Formula; Method; Remark; Result
BiGaO₃(010) grown on BiO₂(111̄); ML-r2SCAN+rVV10; -; dipole-induced potential shift at the interface -0.8 eV
N₄₂Ta₃₃B₂₅ glass; ML-r²SCAN; a learned potential made the glass; mean bond length ⟨d⟩ 2.26 Å
BaSe(100) grown on cubic ZrO₂(111), fit 2; ML-r2SCAN+rVV10; -; dipole-induced potential shift at the interface -0.8 eV
Ti-ended Ti₂AlC(0001) (211 MAX structure)/Ti(0001) interface; ML-r2SCAN+rVV10; this method failed a lab check; Wad (capped at 2γ_metal) 4.5 J m-2